ML estimates for known or invented materials (not simulated directly):

ZrIr3S8 (space group Immm) was studied in ML-r²SCAN, where its max. atomic moment equals 0.195 μB.
ReP3O8 (space group Cm) was studied in ML-HSE06, where its max. atomic moment equals 1.12 μB.
Li4Mn2V3Ir3O16 (space group Cm) was studied in ML-r2SCAN+U, where its max. atomic moment equals 4.0 μB.
Within ML-PBEsol, NbCrMnGaN2 (space group P-6m2) is found to have a max. atomic moment of 1.49 μB.
U2Ta3Fe3O15 (space group P21212) was studied in ML-r2SCAN+U, where its max. atomic moment equals 3.54 μB.
FeIrTa2O8 (space group Cmm2) was studied in ML-r2SCAN+U, where its max. atomic moment equals 3.9 μB.
Zn2Fe2TaN5 (space group P1) was studied in ML-r²SCAN, where its max. atomic moment equals 3.37 μB.
Within ML-r²SCAN, Mg2MnS3O12 (space group P321) is found to have a max. atomic moment of 4.2 μB.
ScSnSbOs4 (space group P4mm) was studied in ML-r²SCAN, where its max. atomic moment equals 0.41 μB.
Within ML-r²SCAN, Fe8V3O12 (space group R-3m) is found to have a max. atomic moment of 3.60 μB.
Within ML-r²SCAN, Zr2Zn14CrCo2H (space group R-3) is found to have a max. atomic moment of 3.08 μB.
FePd2ZrO6 (space group Pmmm) was studied in ML-r2SCAN+U, where its max. atomic moment equals 3.84 μB.
Re2MoNi12Ir8B6 (space group Fm-3m) was studied in ML-r²SCAN, where its max. atomic moment equals 0.59 μB.
Gd4Hf3O12 (space group R3) was studied in ML-r²SCAN, where its max. atomic moment equals 6.9 μB.
Zr2Mn3Ga (space group R-3m) was studied in ML-r²SCAN, where its max. atomic moment equals 3.47 μB.
Within ML-r²SCAN, Lu12Mg3Mo2S27 (space group F-43m) is found to have a max. atomic moment of 1.15 μB.
Within ML-r²SCAN, Fe12O29 (space group C2/m) is found to have a max. atomic moment of 3.44 μB.
Within ML-r2SCAN+U, Na2KNiO4 (space group Amm2) is found to have a max. atomic moment of 1.20 μB.
SrCo2Ni8Pd4Au8 (space group I4/mmm) was studied in ML-r²SCAN, where its max. atomic moment equals 2.09 μB.
Within ML-r²SCAN, MnCo4In11 (space group P2/m) is found to have a max. atomic moment of 3.60 μB.
CuPdO3 (space group R3c) was studied in ML-r2SCAN+U, where its max. atomic moment equals 0.68 μB.
Within ML-r2SCAN+U, HgMnF6 (space group R-3) is found to have a max. atomic moment of 2.50 μB.
Within ML-HSE06, Mo2TeO6 (space group P42/mnm) is found to have a max. atomic moment of 1.24 μB.
Sr4Te3IrI8O24 (space group P4) was studied in ML-r2SCAN+rVV10, where its max. atomic moment equals 0.52 μB.